Properties predicted by machine learning for possibly hypothetical materials.

| Crystal | Method | Remark | Valence band lineup (first layer measured from the second layer) [eV] |
|---|---|---|---|
| Cd0.1875Zn0.8125Se/Cd0.4375Zn0.5625S heterostructure, coherently strained to (001)-oriented Si0.5Ge0.5 | ML-HSE06 with spin–orbit coupling | this method failed a lab check | 0.72 |
| CdSe/Zn0.125Cd0.25Mg0.625Se on InP(001) | ML-HSE06 with spin–orbit coupling | this method failed a lab check | 0.56 |
| InP0.0625As0.9375/Ga0.6875In0.3125As heterostructure, coherently strained to (001)-oriented GaAs | ML-HSE06 with spin–orbit coupling | this method failed a lab check | 0.19 |
| GaAs0.125P0.875/GaAs0.375P0.625 on GaAs(001) | ML-HSE06 with spin–orbit coupling | this method failed a lab check | -0.07 |
| Zn0.875Mg0.125O/Ga0.0625Al0.9375N heterostructure, coherently strained to (10−10)-oriented Al0.1875Ga0.8125N | ML-HSE06 with spin–orbit coupling | this method failed a lab check | 0.66 |
| Mg0.5Hg0.5Te/Hg0.25Zn0.0625Cd0.6875Te heterostructure, coherently strained to (110)-oriented CdTe | ML-HSE06 with spin–orbit coupling | this method failed a lab check | -0.20 |
| InAs/In0.375Al0.5Ga0.125P heterostructure, coherently strained to (001)-oriented GaAs0.875P0.125 | ML-HSE06 with spin–orbit coupling | this method failed a lab check | 1.10 |
| Si/Ge0.90625Si0.09375 heterostructure, coherently strained to (001)-oriented Si0.28125Ge0.71875 | ML-HSE06 with spin–orbit coupling | this method failed a lab check | -0.58 |
| AlAs/GaP heterostructure, coherently strained to (001)-oriented GaAs | ML-HSE06 with spin–orbit coupling | this method failed a lab check | -0.29 |
| Ga0.0625Al0.9375As/In0.1875Al0.8125As0.875P0.125 heterostructure, coherently strained to (001)-oriented GaAs | ML-HSE06 with spin–orbit coupling | this method failed a lab check | -0.08 |
| ZnS0.625Te0.375/Al0.4375Ga0.5625As0.5P0.5 on Si0.375Ge0.625(001) | ML-HSE06 with spin–orbit coupling | this method failed a lab check | -0.03 |
| Ga0.125In0.875As/AlSb0.3125P0.6875 heterostructure, coherently strained to (001)-oriented In0.3125Ga0.6875As | ML-HSE06 with spin–orbit coupling | this method failed a lab check | 0.34 |
| Ge/InP0.5625As0.4375 heterostructure, coherently strained to (110)-oriented InP | ML-HSE06 with spin–orbit coupling | this method failed a lab check | 0.75 |
| Mg0.75Cd0.25S/Al0.5625In0.4375As heterostructure, coherently strained to (001)-oriented GaAs | ML-HSE06 with spin–orbit coupling | this method failed a lab check | -2.08 |
| Ga0.6875In0.3125As/AlP0.4375As0.5625 heterostructure, coherently strained to (001)-oriented GaP | ML-HSE06 with spin–orbit coupling | this method failed a lab check | 1.01 |
| Si0.625Ge0.25Sn0.125/Ge0.25Si0.75 heterostructure, coherently strained to (001)-oriented Si0.75Ge0.25 | ML-HSE06 with spin–orbit coupling | this method failed a lab check | 0.43 |
| In0.6875Ga0.3125As0.8125P0.1875/GaAs0.6875P0.3125 on GaAs(001) | ML-HSE06 with spin–orbit coupling | this method failed a lab check | 0.24 |
| In0.625Al0.1875Ga0.1875As/Al0.4375In0.5625As heterostructure, coherently strained to (001)-oriented InP | ML-HSE06 with spin–orbit coupling | this method failed a lab check | 0.15 |
| In0.3125Ga0.6875As0.75Sb0.25/In0.4375Al0.5625As0.625P0.375 heterostructure, coherently strained to (110)-oriented GaSb | ML-HSE06 with spin–orbit coupling | this method failed a lab check | 0.52 |
| InP/AlAs heterostructure, coherently strained to (001)-oriented InP | ML-HSE06 with spin–orbit coupling | this method failed a lab check | -0.07 |
| GaP0.3125As0.6875/Ga0.625Al0.375P heterostructure, coherently strained to (110)-oriented Zn0.5625Cd0.4375Se | ML-HSE06 with spin–orbit coupling | this method failed a lab check | 0.41 |
| GaP0.25As0.75/In0.4375Al0.1875Ga0.375P heterostructure, coherently strained to (001)-oriented AlAs | ML-HSE06 with spin–orbit coupling | this method failed a lab check | 0.51 |
| Al0.4375Ga0.5625Sb/In0.75Ga0.25As0.9375P0.0625 on GaSb(110) | ML-HSE06 with spin–orbit coupling | this method failed a lab check | 0.38 |
| Ge0.875Si0.125/Ge0.3125Si0.6875 heterostructure, coherently strained to (001)-oriented Ge | ML-HSE06 with spin–orbit coupling | this method failed a lab check | 0.29 |
| CdSe/GaSb heterostructure, coherently strained to (110)-oriented InP | ML-HSE06 with spin–orbit coupling | this method failed a lab check | -1.57 |
| GaSb/InAs0.75P0.25 on InAs0.6875Sb0.3125(001) | ML-HSE06 with spin–orbit coupling | this method failed a lab check | 0.55 |
| Ga0.875Al0.125Sb/Al0.4375Ga0.5625As0.25Sb0.75 heterostructure, coherently strained to (110)-oriented InAs | ML-HSE06 with spin–orbit coupling | this method failed a lab check | 0.25 |
| GaSb0.9375As0.0625/Sn0.0625Ge0.9375 heterostructure, coherently strained to (001)-oriented GaAs | ML-HSE06 with spin–orbit coupling | this method failed a lab check | 0.33 |
| Ga0.6875Al0.3125Sb0.6875P0.3125/CdSe0.5625S0.4375 heterostructure, coherently strained to (001)-oriented ZnTe | ML-HSE06 with spin–orbit coupling | this method failed a lab check | 1.35 |
| Ga0.5625Al0.4375Sb/Ga0.375In0.625As heterostructure, coherently strained to (001)-oriented GaSb | ML-HSE06 with spin–orbit coupling | this method failed a lab check | 0.26 |
| Hg0.5625Cd0.4375S0.75Se0.25/In0.25Al0.6875Ga0.0625As on InAs(110) | ML-HSE06 with spin–orbit coupling | this method failed a lab check | -0.56 |
| In0.1875Ga0.8125As0.75Sb0.25/Al0.9375In0.0625As heterostructure, coherently strained to (110)-oriented InP | ML-HSE06 with spin–orbit coupling | this method failed a lab check | 0.65 |